# Surrogate-model predictions for materials that may not exist

tetragonal lithium bismuth oxide (Li3BiO4) [P4_2/mnm], (103) slab
functional: ML-r²SCAN+rVV10
ionization potential: 6.14 eV

monoclinic cesium silver gold arsenide (Cs3AgAu2As2) [C2/m], (001) slab
functional: ML-r²SCAN+rVV10
ionization potential: 2.27 eV

Mg4CoO5 [Immm], (010) surface
functional: ML-r2SCAN meta-GGA
ionization potential: 3.69 eV

BeCaSn2O6 [Pmmn], (001) surface
functional: ML-r2SCAN meta-GGA
ionization potential: 6.23 eV

cubic Be2SiGeP4(110) [I-43m]
functional: ML-r2SCAN meta-GGA
ionization potential: 5.63 eV

triclinic barium sodium aluminum fluoride (Ba7Na9Al8F47) [P1], (1-31) slab
functional: ML-r2SCAN meta-GGA
ionization potential: 8.01 eV

Y2Ti4O11 [R-3c], (11-20) surface
functional: ML-r2SCAN meta-GGA
ionization potential: 6.98 eV

triclinic Zr2VSbRu2O12(314) [P1]
functional: ML-r2SCAN meta-GGA
ionization potential: 5.42 eV

tetragonal Cu2MnSiTe4(001) [I-42m]
functional: ML-r²SCAN+rVV10
ionization potential: 4.93 eV

monoclinic SrAl2Ga2NiO8(010) [P2_1/m]
functional: ML-r2SCAN meta-GGA
ionization potential: 5.29 eV

orthorhombic Y2Po3(011) [Immm]
functional: ML-r²SCAN+rVV10
ionization potential: 5.22 eV

tetragonal tin vanadium oxide (SnVO4) [I4_1md], (100) slab
functional: ML-r2SCAN meta-GGA
ionization potential: 5.57 eV

ZnTiTeO6 [P312], (0001) surface
functional: ML-r2SCAN meta-GGA
ionization potential: 7.83 eV

Ca4MoN4 [P-1], (221) surface
functional: ML-r2SCAN meta-GGA
ionization potential: 2.41 eV

orthorhombic holmium titanium oxide (HoTiO3) [Pnma], (100) slab
functional: ML-r2SCAN meta-GGA
remark: 4f levels left out
ionization potential: 3.04 eV

cubic zinc telluride (ZnTe2) [Pa-3], (111) slab
functional: ML-r2SCAN meta-GGA
ionization potential: 5.04 eV

monoclinic Al5VInGeO12(101) [P2_1]
functional: ML-r²SCAN+U
ionization potential: 4.85 eV

rhombohedral Sc5Ag5Te2Se3S5(10-14) [R3m]
functional: ML-DFT (PBEsol)
ionization potential: 5.00 eV

monoclinic Sr(SCN)2(10-1) [P2_1]
functional: ML-r2SCAN meta-GGA
ionization potential: 6.62 eV

CsUNbO6 [P21/c], (100) surface
functional: ML-r2SCAN meta-GGA
ionization potential: 4.87 eV

BSeBr [P212121], (001) surface
functional: ML-r²SCAN+rVV10
ionization potential: 6.31 eV

YTi2NbO8 [Imma], (103) surface
functional: ML-r2SCAN meta-GGA
ionization potential: 7.12 eV

tetragonal Al4Ag4PoTe4Se3(110) [P-42m]
functional: ML-r2SCAN meta-GGA
ionization potential: 5.49 eV

InY4N5 [P21], (10-1) surface
functional: ML-r²SCAN+rVV10
ionization potential: 3.74 eV

tetragonal Li2CdGeO4(112) [I-42m]
functional: ML-r2SCAN meta-GGA
ionization potential: 6.33 eV

PtGeS [P213], (110) surface
functional: ML-r²SCAN+D4
ionization potential: 5.36 eV

orthorhombic BiTaO4(010)
functional: ML-r²SCAN+rVV10
ionization potential: 5.41 eV

monoclinic SrCaScRuO6(102) [P2_1]
functional: ML-r2SCAN meta-GGA
ionization potential: 4.89 eV

rhombohedral PSiSe3(0001) [R-3]
functional: ML-r²SCAN+rVV10
ionization potential: 5.75 eV

rhombohedral sodium lithium tungsten oxide (Na3LiWO5) [R32], (01-12) slab
functional: ML-r²SCAN+U
ionization potential: 4.59 eV

rhombohedral Ga2Bi2Se3S3(0001) [R3]
functional: ML-r²SCAN+rVV10
ionization potential: 5.92 eV

rhombohedral calcium lead selenide (Ca3Pb4Se7) [R-3m], (10-11) slab
functional: ML-r²SCAN+rVV10
ionization potential: 4.73 eV